cubic Al8Tl10In3Ga3P24 [P-43m, no. 215] / ML-DD-r2SCANH with spin-orbit coupling / predicted band gap: 1.32 eV
monoclinic Ag3ZrCl2Co6 [C2/m, no. 12] / ML-hybrid DFT (HSE06) / predicted band gap: 0.00 eV
ZnMn3O7 [R-3] / ML-hybrid DFT (HSE06) / predicted band gap: 3.33 eV
monoclinic C14H13NO4S [P21, no. 4] / ML-GW (G0W0 from r2SCAN) / predicted band gap: 5.88 eV
tetragonal V2MoPd9 [P4/mmm, no. 123] / ML-hybrid DFT (HSE06) / predicted band gap: 0.00 eV
tetragonal Cs3Ga2AlSe6 [I4/mcm, no. 140] / ML-hybrid DFT (HSE06) / predicted band gap: 3.04 eV
monoclinic Li31MnO8SeBr15 [Pm, no. 6] / ML-hybrid DFT (HSE06) / predicted band gap: 4.11 eV
orthorhombic La2Mg3Be3H18 [C2221, no. 20] / ML-hybrid DFT (HSE06) / predicted band gap: 3.90 eV